Neural-network predictions for possibly hypothetical materials (not first-principles results)

formula  symmetry  functional  absorptive part of the interband relative permittivity at 1.5 eV
intermetallic CaNi<sub>2</sub>Bi<sub>3</sub>  #191  ML-r²SCAN  21.9